Estimates for ideal, clean interfaces

Q: What does ML-r2SCAN+rVV10 give for La(111) on GaPO4(01−12) (berlinite structure) (remark: this method failed a lab check: a work of adhesion's change between two substrates)?
A: The work of separation is 2.46 J/m².